Output of a DFT surrogate (not simulated directly)

* rhombohedral PuLiF₆ (R-3), (10-11) surface plane, from the bulk band edges: ML-HSE06 hybrid DFT ionization potential (IP) 10.64 eV
* triclinic C₈H₅Cl₂NO₂S₄ (P-1), (0 1 -1) surface plane, from the bulk band edges: ML-HSE06 hybrid DFT ionization potential (IP) 5.53 eV
* monoclinic Ba₂CoSi₄NiO₁₂ (P2), (1 0 0) surface plane, from the bulk band edges: ML-r2SCAN+U ionization potential (IP) 5.18 eV
* Li2Mo2Se3 (Pnnm), (310) surface, from the bulk band edges: ML-HSE06 hybrid DFT ionization potential (IP) 4.67 eV
* trigonal V₂MgAg₂BaO₈ (P-3), (11-20) surface plane, from the bulk band edges: ML-r2SCAN meta-GGA ionization potential (IP) 6.66 eV
* SrZnGa2S5 (Cm), (13-1) surface, from the bulk band edges: ML-HSE06 hybrid DFT ionization potential (IP) 6.54 eV
* LaCu2O4 (I41/a), (001) surface, from the bulk band edges: ML-r2SCAN meta-GGA ionization potential (IP) 4.81 eV
* triclinic Al₁₉PaZr₂Ba₂B₂O₄₀ (P-1), (0 1 0) surface plane, from the bulk band edges: ML-HSE06 hybrid DFT ionization potential (IP) 8.09 eV
* triclinic H₆C₅S₃N₂ (P-1), (0 0 1) surface plane, from the bulk band edges: ML-r2SCAN+rVV10 ionization potential (IP) 5.44 eV
* BaSm6Pd4RhO18 (Cmce), (112) surface, from the bulk band edges: ML-HSE06 hybrid DFT (remark: 4f levels left out) ionization potential (IP) 5.71 eV
* triclinic SnP₂O₃Cl₈ (P-1), (0 2 -3) surface plane, from the bulk band edges: ML-r2SCAN+rVV10 ionization potential (IP) 7.61 eV
* Cu2ZnSnS4 (Pmn21), (010) surface, from the bulk band edges: ML-HSE06 hybrid DFT ionization potential (IP) 5.63 eV